Approximate values from a learned model for known or invented materials (not calculations)

Li₄IrSnO₆ (P31m) by ML-r2SCAN meta-GGA → predicted energy band gap 0.2 eV
Hf₂CoCuGe₂ (C2/m) by ML-r2SCAN meta-GGA → predicted energy band gap 0.0 eV
LaNiCuAl (P6₃mc) by ML-r2SCAN meta-GGA → predicted energy band gap 0.0 eV
Sm₂SiO₅ (P2₁/c) by ML-r2SCAN meta-GGA (remark: 4f levels left out) → predicted energy band gap 5.3 eV
Au₂IrAg (Pmma) by ML-r2SCAN meta-GGA → predicted energy band gap 0.0 eV
Zn₈Pt₅Rh₃₅ (P-31m) by ML-r2SCAN meta-GGA → predicted energy band gap 0.0 eV
La₃Sc₃NbGaCo₈ (I4/mmm) by ML-r2SCAN meta-GGA → predicted energy band gap 0.0 eV
Cr8PaSn8As7O48 (P21/m) by ML-r2SCAN+U → predicted energy band gap 1.8 eV
Ti₃Mn₁₀Al₄Ir₁₀Au₆ (P-42m) by ML-r2SCAN meta-GGA → predicted energy band gap 0.0 eV
ordered Sr₂Ge₀.₅Si₀.₅ (R-3m) by ML-LAK → predicted energy band gap 0.8 eV
Ba₂SrY₂Ga₃Ag₂ (Fdd2) by ML-r2SCAN meta-GGA → predicted energy band gap 0.0 eV
BiCoO₃ (R-3m) by ML-r2SCAN+U → predicted energy band gap 1.3 eV
Cu₂NiO₃ (Pmmn) by ML-r2SCAN+U → predicted energy band gap 1.6 eV
NaY(SeO3)2 (Pna21) by ML-r2SCAN meta-GGA → predicted energy band gap 4.7 eV
MgIn₁₅Bi₄ (P4/mmm) by ML-r2SCAN+rVV10 → predicted energy band gap 0.0 eV
CsTaWN₄ (P-3) by ML-r2SCAN+rVV10 → predicted energy band gap 2.4 eV
K₃Yb(VO₄)₂ (C2/m) by ML-r2SCAN meta-GGA → predicted energy band gap 0.8 eV
Ga₉B₃O₁₆ (P3m1) by ML-r2SCAN meta-GGA → predicted energy band gap 3.0 eV
BaTaRuAs2 (I-4m2) by ML-r2SCAN meta-GGA → predicted energy band gap 0.0 eV
BC₃₅N₂ (Cm) by ML-r2SCAN meta-GGA → predicted energy band gap 0.0 eV
Ag₂Mg₃Cl₈ (C2/m) by ML-r2SCAN0 → predicted energy band gap 6.2 eV
Mg₆Bi₃Sb (R-3) by ML-r2SCAN meta-GGA → predicted energy band gap 0.8 eV
Ga₅Rh(BO₃)₆ (P-3) by ML-r2SCAN meta-GGA → predicted energy band gap 2.9 eV
Rb₄BaNp₃O₁₂ (Im-3m) by ML-r2SCAN meta-GGA → predicted energy band gap 1.6 eV
MgSiB (R3m) by ML-DFT (PBEsol) → predicted energy band gap 0.0 eV
MgRuRhGe (F-43m) by ML-r2SCAN meta-GGA → predicted energy band gap 0.0 eV
BaCa₃Cr₂F₁₅ (Pnma) by ML-r2SCAN+U → predicted energy band gap 0.6 eV
Nb₂Rh₆B (Fm-3m) by ML-r2SCAN meta-GGA → predicted energy band gap 0.0 eV
PdS (Fm-3m) by ML-r2SCAN meta-GGA → predicted energy band gap 0.0 eV
C₃H₄N₈O₄ (P-31m) by ML-r2SCAN+rVV10 → predicted energy band gap 3.1 eV
ordered Cs₂Te₀.₅Se₀.₅ (P4/mmm) by ML-r2SCAN meta-GGA → predicted energy band gap 2.1 eV
Sc₃BPb₂O₈ (P-3) by ML-r2SCAN meta-GGA → predicted energy band gap 3.0 eV